ordered Sr1.5Ca1.5Y2Sb4 (C2/c) by ML-r2SCAN -> hole effective mass 0.312 m_e
VMgCsF7 (Cmcm) by ML-r2SCAN+U -> hole effective mass 29.5 m_e
C11H9B5O6 (P-1) by ML-r2SCAN+rVV10 -> hole effective mass 5.1 m_e
PbF4 (P4_2/mnm) by ML-r2SCAN+U+rVV10 -> hole effective mass 5.6 m_e
HgSrCl4O8 (Ccce) by ML-r2SCAN+rVV10 -> hole effective mass 4.2 m_e
ordered K0.5Na0.5SnCl3 (R3) by ML-r2SCAN+rVV10 -> hole effective mass 1.38 m_e
Al4CdAs4S (I-4) by ML-r2SCAN+rVV10 -> hole effective mass 0.76 m_e
Cu2PbGeSe4 (I-42m) by ML-r2SCAN -> hole effective mass 0.63 m_e
CaTlGeCl5 (Pmma) by ML-r2SCAN+rVV10 -> hole effective mass 1.28 m_e
TlCeSeS (P2_1) by ML-r2SCAN+rVV10 -> hole effective mass 34 m_e
C2H6S8O5 (C2) by ML-r2SCAN+rVV10 -> hole effective mass 3.8 m_e
C16H18N4Na2O12V2 (P-1) by ML-r2SCAN -> hole effective mass 12.2 m_e
ZnTl3Rb3Cl8 (P1) by ML-r2SCAN+rVV10 -> hole effective mass 2.88 m_e
Er2Ge2O7 (P2_1/c) by ML-r2SCAN -> hole effective mass 3.7 m_e
TcPbF6 (C2/m) by ML-r2SCAN -> hole effective mass 11.4 m_e
HgLaRbSe3 (Cmcm) by ML-r2SCAN+rVV10 -> hole effective mass 1.11 m_e
URb2Br4Cl2 (C2/m) by ML-r2SCAN+U -> hole effective mass 12.0 m_e
WBaO3F2 (P2_1/c) by ML-r2SCAN -> hole effective mass 6.8 m_e
LiSn4P3O12 (R3c) by ML-r2SCAN -> hole effective mass 5.4 m_e
Tm11Cs3Te18 (C2/m) by ML-r2SCAN+rVV10 -> hole effective mass 0.61 m_e
MnCa2As2 (Cmc2_1) by ML-r2SCAN -> hole effective mass 1.32 m_e
CoNiAc2O6 (R-3) by ML-r2SCAN+U -> hole effective mass 0.58 m_e
ScHfC2N5 (P-1) by ML-r2SCAN+rVV10 -> hole effective mass 1.32 m_e
SrH2Sn2Br8 (Pnn2), carriers: holes by ML-HSE06 with spin-orbit coupling where it matters, averaged at 300 K, over all directions -> avg. m_h* at the HSE06 level 1.34 m_e
CaMg5O6 (Pccm) by ML-r2SCAN+rVV10, averaged at 300 K -> mean hole effective mass m_h* 1.79 m_e
K8As2Po (Immm) by ML-r2SCAN -> hole effective mass 3.9 m_e
MgLaCsS3 (Cmcm) by ML-r2SCAN+rVV10 -> hole effective mass 2.23 m_e
CeKS2F (P2_1/m) by ML-r2SCAN+rVV10 -> hole effective mass 4.2 m_e
CrGa2YS6 (R3) by ML-r2SCAN -> hole effective mass 1.95 m_e
MnCu2O4 (I4_1/a) by ML-r2SCAN+U -> hole effective mass 3.8 m_e
MoCsAsO6 (Ima2) by ML-r2SCAN -> hole effective mass 3.15 m_e
C16H9N3O2 (Cc) by ML-r2SCAN+rVV10 -> hole effective mass 7.5 m_e